Estimates for ideal, clean interfaces

At the ML-predicted r2SCAN+rVV10 level, the YbSi2 (10-11)/Ba3As2O8 (01-12) interface (remark: this method failed a lab check: work of separation) shows a separation work of 0.9 J m-2.